# Predictions of a model fitted to DFT for possibly hypothetical materials

With ML-DFT-r2SCAN, we obtain for Bi2NiO6Ti (space group C2/c) a static dielectric constant of 56.7. Calculations on As2O2Sr5 (space group P4/mmm) with ML-DFT-r2SCAN yield a static dielectric constant of 25.3. With ML-DFT-r2SCAN, we obtain for C14Cr4La6Si (space group Pc) a static dielectric constant of 31.1. Calculations on Er3O12Se8V5Y2 (space group I41/a) with ML-DFT-r2SCAN yield a static dielectric constant of 21.2. Calculations on HgNSe (space group Pna21) with ML-r2SCANh yield a static dielectric constant of 12.5. With ML-r2SCAN+U, with HSE06's ε∞, we obtain for Cr5O12 (space group Pnma) a static dielectric constant of 8.6. Calculations on Ge3K2O9Sr2 (space group R3) with ML-DFT-r2SCAN yield a static dielectric constant of 9.2. With ML-r2SCAN and r2SCAN+rVV10, we obtain for Ba2S2Se2Zr (space group I4/mmm) a static dielectric constant of 30.8.